Estimated by a model fitted to DFT

estimated HSE06 predicts that an extra C atom between lattice sites immediately neighbouring substitutional Lu on the Hf site in monoclinic HfO2 (P21/c) (remark: shallow levels aren't counted) has a charge transition level (-3/-4) below the conduction band minimum of 0.14 eV.
ML-HSE06 gives a nearest-neighbor pair of Ti at a Hf site and a Sr atom occupying a Hf site in HfZrO4 (Pc) (an ordered alloy) a reaction energy gain for Sr_Hf(-2) + Ti_Hf(-1) → Sr_Hf–Ti_Hf(-3) of -0.16 eV.
ML-HSE06 predicts that the Y_Si-F_i complex in alpha-quartz SiO2 has a stabilization energy of the pair in Y_Si(0) + F_i(+1) → Y_Si–F_i(+1) of 1.87 eV.
ML-HSE06 gives a complex of a Nb atom occupying a Zr site and an extra, interstitial Ni atom in monoclinic ZrO2 (P21/c) (remark: shallow levels aren't counted) a ε(+3/+2) measured down from the conduction band edge of 3.18 eV.
ML-HSE06 hybrid DFT predicts that interstitial Fe next to interstitial vanadium (V, which isn't a vacancy) in alpha-Al2O3 (R-3c) has a binding energy (positive if they attract) (Fe_i(+1) + vanadium_i(+2) → Fe_i–vanadium_i(+3)) of -0.32 eV.
surrogate HSE06 gives a Fe_Ga substitution next to iron in place of one gallium atom in β-Ga2O3 (C2/m) (remark: shallow levels aren't counted) a 0/-1 level relative to the VBM of 3.83 eV.
estimated HSE06 predicts that substitutional Fe on the Ga site as a nearest neighbour of the Nb-on-Ga substitution in wurtzite GaN (P63mc) has a defect-pair binding energy for Fe_Ga(0) + Nb_Ga(0) → Fe_Ga–Nb_Ga(0) of 0.69 eV.
ML-HSE06 gives Mo on the Si sublattice directly beside Bi substituting for Si in silicon a binding energy (positive if they attract) (Bi_Si(+1) + Mo_Si(+1) → Bi_Si–Mo_Si(+2)) of -0.2 eV.
ML-HSE06 gives a complex of substitutional Na on the Mo sublattice and substitutional Si on the Mo sublattice in 2H-MoS2 (remark: shallow levels aren't counted) a transition level above valence band (-1/-2) of 0.65 eV.
ML-predicted r2SCAN predicts that interstitially diffusing Lu in charge state +3 in 3C-SiC has a rate-limiting migration barrier of 2.8 eV.
ML-r2SCAN predicts that Pt(i)^+4 in TiO2 (rutile) has a diffusion barrier of 1.76 eV.
ML-predicted HSE06 predicts that the Y_B-B_i pair in c-BAs has a binding energy (positive if they attract) (Fermi level at the valence band's top) of 0.58 eV.